Compound	Symmetry	System	Theory	Remark	Transition level above valence band (+1/0) [eV]
CaBi2Se4	Pm	interstitial Bi	ML-HSE06	further charges may be stable	1.36
gallium mononitride	P6_3mc, No. 186	point defect H_i	ML-DD-RSH-CAM	further charges may be stable	3.40